Surrogate-model predictions

ML-predicted DFT-HSE06 gives As on the Hf site complexed with a Cu interstitial defect in monoclinic HfO2 in P2_1/c, #14 (remark: shallow levels aren't counted) a transition level above valence band (-2/-4) of 5.33 eV.
surrogate DFT-HSE06 predicts that Mn on the Al site complexed with Sc on the Al site in wurtzite AlN in P6_3mc, #186 has a binding energy (positive if they attract) (between neutral defects) of 0.12 eV.
ML-DFT-HSE06 predicts that Mg on Ti's site next to interstitial Mn in anatase TiO2 in I41/amd has a binding energy (positive if they attract) (Mg_Ti(-2) + Mn_i(0) → Mg_Ti–Mn_i(-2)) of 0.25 eV.
ML-estimated DFT-HSE06 predicts that Ga on the Mo site complexed with Si on the Mo site in 2H-MoS2 has a binding energy (positive if they attract) (between neutral defects) of 0.47 eV.
surrogate DFT-HSE06 predicts that N on C's site next to O on C's site in C in Fd-3m (remark: shallow levels aren't counted) has a transition level above valence band (0/-1) of 3.42 eV.
ML-predicted DFT-r2SCAN predicts that He_i diffusion in zinc blende InP in F-43m, #216 (neutral charge state) has a migration barrier of 0.84 eV.
estimated DFT-HSE06 gives a Si-site vacancy complexed with a Cl interstitial defect in 4H-SiC (remark: shallow levels aren't counted) a transition level above valence band (0/-1) of 1.87 eV.
surrogate DFT-r2SCAN gives Pd_i diffusion in bulk 2H-WSe2 in P6_3/mmc, #194 (2+ charge state) a migration barrier of 0.96 eV.
estimated DFT-HSE06 predicts that C migration by the vacancy mechanism in ZrO2 in P21/c (monoclinic, on Zr's site, paired with a vacancy of Zr, charge -4) has a migration barrier of 3.57 eV.
ML-DFT-HSE06 predicts that Be on the In site complexed with Y on the Ga site in InGaZnO4 in P2/m, #10 (an ordered alloy) has a binding energy (positive if they attract) (Be_In(+1) + Y_Ga(0) → Be_In–Y_Ga(+1)) of 0.75 eV.
ML-estimated DFT-HSE06 gives B on the Be site complexed with a Cr interstitial defect in wurtzite BeO a binding energy (positive if they attract) (B_Be(+1) + Cr_i(+3) → B_Be–Cr_i(+4)) of -1.62 eV.
estimated DFT-HSE06 predicts that a H interstitial defect complexed with a Mn interstitial defect in wurtzite GaN (remark: shallow levels aren't counted) has a transition level below conduction band (+4/+3) of 3.05 eV.